Predictions of a model fitted to DFT for possibly hypothetical materials (not calculations):

ML-DFT (r2SCAN) gives the CuOs3PtRu3Sc8 (211) surface [P4mm, No. 99] a surface energy σ of 2.11 J m⁻².

ML-DFT (r2SCAN) predicts that the Cu2Ga4La3 (010) surface [Cm, No. 8] has a surface energy σ of 1.16 J m⁻².

ML-DFT (r2SCAN) predicts that the AlCu2Ti (110) surface [Fm-3m, No. 225] has a surface energy σ of 1.93 J m⁻².

ML-r2SCAN+rVV10 predicts that a (110) slab of MnS (manganese monosulfide) [Ibam, No. 72] has a surface energy σ of 0.65 J m⁻².

ML-r2SCAN+rVV10 gives the (110) surface of MgTiOsPt2 [P4/mmm] a surface energy σ of 2.41 J m⁻².

ML-DFT (r2SCAN) gives the Bi5Nb2O54Ta15Zr2 (10-1) surface [P1, No. 1] a surface energy σ of 1.02 J m⁻².

ML-DFT (r2SCAN) predicts that the Ba24HfO72Pt3Ti20 (10-11) surface [P3m1, No. 156] has a surface energy σ of 1.08 J m⁻².

ML-r2SCAN+rVV10 gives the MnO29Rh14SSr8 (10-1) surface [C2/m, No. 12] a surface energy σ of 1.50 J m⁻².

ML-DFT (r2SCAN) predicts that the B2Fe7Zr3 (0001) surface [R-3m, No. 166] has a surface energy σ of 2.53 J m⁻².

ML-DFT (r2SCAN) predicts that the Ga2NiO6V (11-3) surface [P21/c, No. 14] has a surface energy σ of 1.16 J m⁻².

ML-DFT (r2SCAN) gives the Be2GeS4 (001) surface [I-42m, No. 121] a surface energy σ of 0.65 J m⁻².

ML-DFT (r2SCAN) gives the GeNNi6 (10-14) surface [R-3, No. 148] a surface energy σ of 1.76 J m⁻².